Estimated by a model fitted to DFT

[ML-HSE06] diamond, interstitially diffusing Br carrying total charge +3: long-range migration barrier = 5.35 eV